Estimates, from a fitted model

For each compound: ML-estimated electrical resistivity [μΩ cm]; ML-estimated highest optical mode frequency [cm⁻¹]; ML-estimated formation energy [eV/atom]
Ti0.4W0.6C: 65, 720, -0.51
Pd1.35Al0.1065Mn0.6035P0.94: 142, 390, -0.58
La2YGe2: 174, 190, -0.89
EuGaBi: 237, 160, -0.73
Ce2.4Gd0.6InO0.87: 90, 310, -1.43
Ti3AlN2 MAX phase: 126, 590, -1.44
Sr2BMo3: 68, 510, 0.01
V2AgS4 (space group Fd-3m): 635, 410, -0.82
Cu2Ge: 13.2, 240, -0.03
YbNiSn3: 41.9, 220, -0.49
TmNi4Au: 36.5, 310, -0.39
Hf2InSi: 30.6, 380, -0.63
MgCr2O: 152, 440, -1.19
Tb4P3: 89, 310, -1.56
Te5IrW: 81, 250, -0.17
TaGeCl (space group P63/mmc): 93, 330, -0.78